Surrogate-model predictions (not first-principles results).

Calculations on the (061) surface of OMnTc in Cmcm with ML-r²SCAN+rVV10 yield a surface energy σ of 1.8 J m⁻².